At the ML-r2SCAN meta-GGA level, crystalline Hf3Ru on amorphous Al2O3 with 4.5 O/nm² between them (remark: a learned potential made the glass; this method failed a lab check) shows an effective gate work function φm,eff of 3.67 eV.